- AgInSSe (I212121, No. 24): ML-r²SCAN+rVV10 and r²SCAN elastic constant (C13) 51 GPa
- Th4TeC4S (C2/c, No. 15): ML-DFT-r2SCAN elastic constant (C13) 66 GPa
- Ti4Pt2In5 (P2/m, No. 10): ML-DFT-r2SCAN elastic constant (C13) 70 GPa
- SnGa2 (P6/mmm, No. 191): ML-DFT-r2SCAN elastic constant (C13) 41 GPa